Machine-learning estimates, not calculations

According to estimated r2SCAN+rVV10, Ca2PI (0001)/ZrS2 (0001) has an interfacial work of separation of 0.14 J m⁻².
At the estimated r2SCAN+rVV10 level, RbDyS2 (0001)/cubic HfO2 (111) shows an interfacial work of separation of 0.22 J m⁻².